Estimates for ideal, clean interfaces

- Pnma TiB(101) on Fm-3m ScS(100): ML-r2SCAN+rVV10 W<sub>sep</sub> 2.41 J/m^2
- BaSi<sub>2</sub>O<sub>5</sub>(100) (Pnma)/Li<sub>3</sub>Sb(111) (Fm-3m) interface: ML-r2SCAN+rVV10 W<sub>sep</sub> 0.92 J/m^2
- NdS(100) (Fm-3m)/PbTiO<sub>3</sub>(100) (P4mm) interface: ML-r2SCAN+rVV10 (remark: this method failed a lab check: work of separation) W<sub>sep</sub> 2.45 J/m^2
- CoSi<sub>2</sub>(111) (Fm-3m)/NdGa<sub>2</sub>(0001) (P6/mmm) interface: ML-r2SCAN+rVV10 W<sub>sep</sub> 2.84 J/m^2
- PtTe<sub>2</sub>(0001) (P-3m1)/Li(110) (Im-3m) interface: ML-r2SCAN+rVV10 W<sub>sep</sub> 1.49 J/m^2
- P6/mmm TaB2(10-12) on Imma Zn2SnO4(001) [spinel (100)]: ML-r2SCAN+rVV10 (remark: this method failed a lab check: work of separation) W<sub>sep</sub> 2.99 J/m^2
- ZnSb<sub>2</sub>O<sub>6</sub>(100) (P4<sub>2</sub>/mnm)/LaP(100) (Fm-3m) interface: ML-r2SCAN+rVV10 W<sub>sep</sub> 1.58 J/m^2
- Nb<sub>3</sub>Sn(111) (Pm-3n)/Y<sub>2</sub>C(0001) (R-3m) interface: ML-r2SCAN+rVV10 W<sub>sep</sub> 2.41 J/m^2
- Mo<sub>5</sub>Si<sub>3</sub>(101) (I4/mcm)/Nb<sub>5</sub>Si<sub>3</sub>(101) (I4/mcm) interface: ML-r2SCAN+rVV10 W<sub>sep</sub> 5.73 J/m^2
- Au(110) (Fm-3m)/LiB<sub>3</sub>O<sub>5</sub>(100) (Pna2<sub>1</sub>) interface: ML-r2SCAN+rVV10 (remark: this method failed a lab check: work of separation) W<sub>sep</sub> 0.63 J/m^2
- InBi(001) (P4/nmm)/ScPt<sub>3</sub>(100) (Pm-3m) interface: ML-r2SCAN+rVV10 W<sub>sep</sub> 2.63 J/m^2
- Cmcm Gd3NbO7(111) on Immm CsS(011): ML-r2SCAN+rVV10 W<sub>sep</sub> 0.97 J/m^2
- Hf(10-11) (P6<sub>3</sub>/mmc)/BaAg<sub>5</sub>(10-10) (P6/mmm) interface: ML-r2SCAN+rVV10 W<sub>sep</sub> 2.62 J/m^2
- Ba<sub>3</sub>Nb<sub>2</sub>O<sub>8</sub>(0001) (R-3m)/BaZnO<sub>2</sub>(0001) (P3<sub>1</sub>21) interface: ML-r2SCAN+rVV10 W<sub>sep</sub> 1.18 J/m^2
- I41/amd YSi2(103) on R-3m LaCuO2(01-12): ML-r2SCAN+rVV10 (remark: this method failed a lab check: work of separation) W<sub>sep</sub> 1.09 J/m^2
- Cmcm YGe3(001) on P-6m2 NbN(10-10): ML-r2SCAN+rVV10 W<sub>sep</sub> 1.56 J/m^2
- W(110) deposited on SnO<sub>2</sub>(100): ML-r2SCAN+rVV10 (remark: this method failed a lab check: a work of adhesion's change between two substrates) W<sub>sep</sub> 3.36 J/m^2
- ZrC(100) (Fm-3m)/AuSn(10-11) (P6<sub>3</sub>/mmc) interface: ML-r2SCAN+rVV10 W<sub>sep</sub> 1.84 J/m^2
- InTe(110) (Fm-3m)/W(110) (Im-3m) interface: ML-r2SCAN+rVV10 W<sub>sep</sub> 2.51 J/m^2
- Gd<sub>2</sub>BiO<sub>2</sub>(001) (I4/mmm)/BiOI(001) (P4/nmm) interface: ML-r2SCAN+rVV10 (remark: this method failed a lab check: work of separation) W<sub>sep</sub> 1.58 J/m^2
- AgAlS<sub>2</sub>(101) (I-42d)/PbClF(001) (P4/nmm) interface: ML-r2SCAN+rVV10 W<sub>sep</sub> 0.37 J/m^2
- MgPd(100) (Pm-3m)/TiGe<sub>2</sub>(111) (Fddd) interface: ML-r2SCAN+rVV10 W<sub>sep</sub> 2.81 J/m^2
- V<sub>3</sub>Si(110) (Pm-3n)/PbTe(110) (Fm-3m) interface: ML-r2SCAN+rVV10 (remark: this method failed a lab check: work of separation) W<sub>sep</sub> 1.93 J/m^2
- SrTiO<sub>3</sub>(110) (Pm-3m)/MgF<sub>2</sub>(100) (P4<sub>2</sub>/mnm) interface: ML-r2SCAN+rVV10 W<sub>sep</sub> 1.69 J/m^2
- La(111) deposited on C-terminated WC(0001): ML-r2SCAN+rVV10 (remark: this method has passed no lab check, and failed one on pairs that react) W<sub>sep</sub> 5.26 J/m^2
- Cu<sub>3</sub>Sn(100) (Pmmn)/NdCd(111) (Pm-3m) interface: ML-r2SCAN+rVV10 W<sub>sep</sub> 2.06 J/m^2
- Co(100) (Fm-3m)/Cu<sub>2</sub>MgSiS<sub>4</sub>(010) (Pmn2<sub>1</sub>) interface: ML-r2SCAN+rVV10 (remark: this method failed a lab check: work of separation) W<sub>sep</sub> 1.46 J/m^2
- LiC(101) (Immm)/KTbS<sub>2</sub>(10-11) (R-3m) interface: ML-r2SCAN+rVV10 W<sub>sep</sub> 0.42 J/m^2
- V<sub>2</sub>B<sub>3</sub>(010) (Cmcm)/LaPd<sub>3</sub>(100) (Pm-3m) interface: ML-r2SCAN+rVV10 W<sub>sep</sub> 4.93 J/m^2
- Pnma CaSnO3(001) on R-3c InF3(01-12): ML-r2SCAN+rVV10 W<sub>sep</sub> 1.81 J/m^2
- ThSe(100) (Fm-3m)/ZnTe(100) (F-43m) interface: ML-r2SCAN+rVV10 (remark: this method failed a lab check: work of separation) W<sub>sep</sub> 1.14 J/m^2
- CoSi(110) (P2<sub>1</sub>3)/NbRh<sub>3</sub>(110) (Pm-3m) interface: ML-r2SCAN+rVV10 W<sub>sep</sub> 4.52 J/m^2